Task: estimate the ML-DFT-r2SCAN result for Sn2PO3F [Ibam].
Answer: Fröhlich α (holes) 4

Task: estimate the ML-DFT-r2SCAN result for calcium tin oxide (Ca2Sn7O16) [R-3, no. 148].
Answer: Fröhlich α (holes) 8

Task: estimate the ML-DFT-r2SCAN result for BiAl2Te4 [P4/nnc].
Answer: Fröhlich α (holes) 1.0

Task: estimate the ML-DFT-r2SCAN result for Mg3PN [Pnma, no. 62].
Answer: Fröhlich α (holes) 1.2

Q: What does ML-DFT-r2SCAN give for La2(SeO3)3 [Pnma, no. 62]?
A: The Fröhlich α (holes) is 6.

Q: What does ML-r2SCAN+rVV10 and r2SCAN give for TeS [P1, no. 1]?
A: The Fröhlich α (holes) is 0.4.

Task: estimate the ML-DFT-r2SCAN result for Sr4As2O [I4/mmm, no. 139].
Answer: Fröhlich α (holes) 2.7

Q: What does ML-DFT-r2SCAN give for BaSr2GePd2S4O18 [P-1, no. 2]?
A: The Fröhlich α (holes) is 13.

Task: estimate the ML-DFT-r2SCAN result for La2CuAlS5 [Cmc21].
Answer: Fröhlich α (holes) 1.8

Task: estimate the ML-DFT-r2SCAN result for calcium yttrium niobium oxide (Ca2YNbO6) [P-1, no. 2].
Answer: Fröhlich α (holes) 5

Task: estimate the ML-DFT-r2SCAN result for C10H16F6N10O2Si [P-1, no. 2].
Answer: Fröhlich α (holes) 8

Task: estimate the ML-r2SCAN+rVV10 and r2SCAN result for Fe2SnTe8As4S [R3m, no. 160].
Answer: Fröhlich α (holes) 0.5